ML-r2SCAN predicts that the Si₅N₄ (100) surface [#217] has a surface energy per unit area of 1.84 J m⁻². ML-r2SCAN gives the (10-2) surface of MnFeOTe [P21/m] a surface energy per unit area of 0.26 J m⁻². ML-r2SCAN+rVV10 gives the Rb₃SnGe₉Sb₁₄Te (100) surface [#123] a surface energy per unit area of 0.42 J m⁻². ML-r2SCAN+rVV10 predicts that the Sc₃SiTe₂ (011̄2) surface [#164] has a surface energy per unit area of 0.71 J m⁻². ML-PBEsol gives the Ti₂CoAl₃ (310) surface [#79] a surface energy per unit area of 1.99 J m⁻². ML-r2SCAN predicts that the YIr₂ (100) surface [#227] has a surface energy per unit area of 2.13 J m⁻². ML-r2SCAN gives the MnRhPdGa (001) surface [#119] a surface energy per unit area of 1.93 J m⁻². ML-r2SCAN predicts that the Ta₄CoB (102) surface [#124] has a surface energy per unit area of 3.17 J m⁻². ML-r2SCAN+rVV10 gives the NaGa₆Sb₇Te₈Cl₂₄ (111̄) surface [#1] a surface energy per unit area of 0.17 J m⁻². ML-r2SCAN predicts that the Fe₅Nb₃ (001) surface [#123] has a surface energy per unit area of 2.38 J m⁻². ML-r2SCAN predicts that the PrNi₃B (211) surface [#221] has a surface energy per unit area of 1.47 J m⁻². ML-r2SCAN gives the (110) surface of Y2In7 [Cmmm] a surface energy per unit area of 0.78 J m⁻². ML-r2SCAN+rVV10 gives the ordered MoTe₁.₅Se₀.₅ (001) surface [#11] a surface energy per unit area of 0.17 J m⁻². ML-r2SCAN gives the TiIn₂Ge (101̄0) surface [#194] a surface energy per unit area of 0.67 J m⁻². ML-r2SCAN predicts that the (11-20) surface of LaPtTlH2 [P63/mmc] has a surface energy per unit area of 0.69 J m⁻². ML-r2SCAN gives the HgAu₂Se₂ (001) surface [#12] a surface energy per unit area of 0.17 J m⁻². ML-r2SCAN predicts that the TiNb₂B₆Rh₆ (110) surface [#139] has a surface energy per unit area of 2.37 J m⁻². ML-r2SCAN+rVV10 gives the (100) surface of PdRh3Te8 [C2/m] a surface energy per unit area of 0.54 J m⁻². ML-r2SCAN gives the Zr₃₀Pd₄BCBi₁₈ (0001) surface [#157] a surface energy per unit area of 1.14 J m⁻². ML-r2SCAN+rVV10 predicts that the (010) surface of KSrF3 [Amm2] has a surface energy per unit area of 0.51 J m⁻². ML-r2SCAN predicts that the Th₃InC₂ (101̄1) surface [#194] has a surface energy per unit area of 1.13 J m⁻². ML-r2SCAN gives the KTlMnSiTe₄ (130) surface [#23] a surface energy per unit area of 0.19 J m⁻². ML-r2SCAN predicts that the HgBe₂Te₃ (010) surface [#44] has a surface energy per unit area of 0.28 J m⁻². ML-vdW-DF-cx predicts that the Pt₃Te₄ (0001) surface [#166] has a surface energy per unit area of 0.31 J m⁻².